## amorphous Hf0.9Zr0.1O2 on monolayer MoS2
ML-r²SCAN with hybrid band edges results
remark: a learned potential made the glass; this method failed a lab check
conduction band offset of Hf$_{0.9}$Zr$_{0.1}$O$_{2}$ with respect to MoS$_{2}$: 2.28 eV

## amorphous Ag40Sn27In23Zr10 oxide
ML-r²SCAN+rVV10 results
remark: a learned potential made the glass
density (d): 6.90 g cm⁻³

## junction between SrTiO$_{3}$ and K$_{0.5}$Ag$_{0.5}$Ta$_{0.75}$Nb$_{0.25}$O$_{3}$ (substrate: K$_{0.5}$Ag$_{0.5}$NbO$_{3}$(001))
an ML model of a dielectric-dependent hybrid + SOC results
remark: this method failed a lab check
conduction band offset of K$_{0.5}$Ag$_{0.5}$Ta$_{0.75}$Nb$_{0.25}$O$_{3}$ with respect to SrTiO$_{3}$: -0.18 eV

## CuPtSbS$_{2}$(130) surface [Cmc2$_{1}$, No. 36]
ML-DFT-r2SCAN results
vacuum work function: 5.15 eV

## Zn$_{3}$Ta$_{2}$AuP$_{3}$ [Amm2, No. 38]
ML-DFT-r2SCAN results
intraband plasma frequency: 2.56 eV

## junction between β-Al$_{0.5}$In$_{0.25}$Ga$_{1.25}$O$_{3}$ and β-Al$_{1.25}$In$_{0.5}$Ga$_{0.25}$O$_{3}$ (substrate: β-In$_{0.5}$Ga$_{1.5}$O$_{3}$($\bar{2}$01))
an ML model of a dielectric-dependent hybrid + SOC results
remark: this method failed a lab check
valence band offset of β-Al$_{0.5}$In$_{0.25}$Ga$_{1.25}$O$_{3}$ with respect to β-Al$_{1.25}$In$_{0.5}$Ga$_{0.25}$O$_{3}$: 0.18 eV

## Fm-3m Ar(100) on P4mm PbTiO3(100)
ML-r²SCAN+rVV10 with HSE06 band edges results
valence band offset of Ar with respect to PbTiO$_{3}$: -5.15 eV

## SrMn$_{2}$F$_{6}$ [P$\bar{3}$1m, No. 162]
ML-DFT-HSE06 results
high-frequency dielectric constant: 2.09

## GdDyBe$_{2}$Al$_{2}$O$_{8}$ [P$\bar{1}$, No. 2]
ML-DFT-r2SCAN results
bulk modulus B: 193 GPa

## I4/mmm Ba2PbO4(110) on Fd-3m Ge(110)
ML-r²SCAN+rVV10 results
remark: this method failed a lab check
interfacial work of separation: 1.80 J/m^2

## Ba$_{7}$NbAsBrO$_{7}$F$_{13}$ [P$\bar{4}$2$_{1}$m, No. 113]
ML-r²SCAN+rVV10 results
hole effective mass m$_{h}$*: 13.0 m₀

## gallium nitride (GaN) [P6$_{3}$mc, No. 186], Cr at the Ga position (Cr$_\text{Ga}$)
an ML model of the study of a defect (r²SCAN, against HSE06's band edges) results
remark: further charges may be stable
defect formation energy E$_{f}$ (E$_{F}$ at midgap, most favorable chemical potentials): 0.93 eV

## Na(110) on TaB(101) (CrB structure)
ML-r²SCAN+rVV10 results
remark: this method failed a lab check
interfacial work of separation: 1.33 J/m^2

## film of CdPt on amorphous Al$_{2}$O$_{3}$
ML-DFT-r2SCAN results
remark: a learned potential made the glass; this method failed a lab check
effective metal work function: 4.37 eV

## SrIrIn$_{2}$ [Cmcm, No. 63]
ML-DFT-r2SCAN results
bulk modulus B: 62 GPa

## P$_{3}$In [Pmmn, No. 59]
ML-DFT-r2SCAN results
α$_{V}$/3 at 300 K: 9.4 ppm/K

## CuFe$_{3}$O$_{3}$ [P3m1, No. 156]
ML-DFT-r2SCAN results
estimated E$_{gap}$: 0.00 eV

## ZnGaIO$_{6}$ [P$\bar{1}$, No. 2]
ML-r²SCAN+rVV10 results
hole effective mass m$_{h}$*: 4.3 m₀

## Hf$_{0.58}$La$_{0.28}$Al$_{0.14}$O$_{1.151}$N$_{0.426}$ glass
ML-r²SCAN+rVV10 results
remark: a learned potential made the glass
modulus of elasticity: 122 GPa

## Fe2SBr2 [C2], Cr on Fe's site
ML-DD-RSH-CAM results
remark: further charges may be stable
(0/-) charge transition level above the VBM: 2.61 eV

## YSr$_{3}$Bi$_{3}$ [R$\bar{3}$, No. 148], Sr vacancy (V$_\text{Sr}$)
ML-r²SCAN+rVV10 with HSE06 band edges results
remark: further charges may be stable
(0/-) charge transition level above the VBM: 0.02 eV

## Sr$_{3}$Y$_{4}$O$_{9}$ [R3, No. 146], Sr on the O site (Sr$_\text{O}$), in the growth that favours it most
ML-r²SCAN+rVV10 with HSE06 band edges results
remark: further charges may be stable
midgap formation energy: 0.62 eV

## 80.2TiO$_{2}$-15Ta$_{2}$O$_{5}$-4.8La$_{2}$O$_{3}$ glass (mol%)
ML-r²SCAN with HSE06's shift results
remark: a learned potential made the glass; this method failed a lab check
estimated Tauc gap: 4.16 eV

## As$_{9}$Se$_{91}$ glass
ML-DFT-HSE06 results
remark: a learned potential made the glass
estimated bandgap without tail states: 2.19 eV

## La$_{3}$Ga$_{3}$Al$_{2}$HfO$_{14}$ [P321, No. 150], at 300 K
ML-DFT-r2SCAN results
κ$_{L}$ (isotopically pure): 1.42 W m-1 K-1

## amorphous Sn78Ga17W5 oxide
ML-DFT-r2SCAN results
remark: a learned potential made the glass
low-frequency dielectric constant: 14.3

## Li5Ag5As2S10 [C2/m], (26-1) surface
an ML model of the study of adsorption in HSE06+D4 (starting from r²SCAN's structures) results
adsorption energy ΔE_H calculated with HSE06+D4: -0.06 eV

## YBi$_{2}$O$_{4}$I [P4/mmm, No. 123]
ML-DFT-r2SCAN results
remark: without LO-TO splitting
highest phonon wavenumber at q = 0 (without LO–TO splitting): 532 cm^-1

## Rb$_{3}$ScTe$_{3}$ [C2/m, No. 12], interstitial Rb (Rb$_\text{i}$), in the growth that favours it most
ML-r²SCAN+rVV10 with HSE06 band edges results
remark: further charges may be stable
midgap formation energy: 0.16 eV

## Nb3Co [Pm-3n]
ML-DFT-r2SCAN results
E$_{form}$: -0.02 eV per atom

## AgZrZnGeTe$_{4}$ [I$\bar{4}$, No. 82], Ag vacancy (V$_\text{Ag}$)
ML-DFT-HSE06 results
remark: further charges may be stable
(0/-) charge transition level above the VBM: 0.07 eV

## Fm-3m CeO2(110) on P4/nmm GeO(001)
ML-r²SCAN+rVV10 with HSE06 band edges results
valence band offset of CeO$_{2}$ with respect to GeO: -1.80 eV